Machine-learning estimates, not calculations

β-Ga2O3 (space group C2/m), one P atom in place of a host Ga atom with C substituting for Ga as its nearest neighbour
functional: surrogate HSE06
remark: shallow levels aren't counted
+3/+1 transition level relative to the CBM (downward): 1.01 eV